GaBO3 in Pnma, no. 62; ML-r2SCAN+U; vibrational free energy (298 K): 87 meV/atom
CaNi2TeO6 in R3, no. 146; ML-r2SCAN+U; vibrational free energy (100 K): 66.6 meV/atom